{"formula": "La2InAl5", "sg": "Amm2", "xc": "ML-r2SCAN", "predicted Eg [eV]": 0.0}
{"formula": "Au₂₆Zn₆Sr₄Ba₅", "sg": "P3m1", "xc": "ML-r2SCAN", "predicted Eg [eV]": 0.0}